Estimates for ideal, clean interfaces

| crystal | theory | ideal work of separation (W_sep) [J m⁻²] |
|---|---|---|
| VB(111) [Cmcm] covered by Ru2Si(001) [Pnma] | surrogate r2SCAN+rVV10 | 4.73 |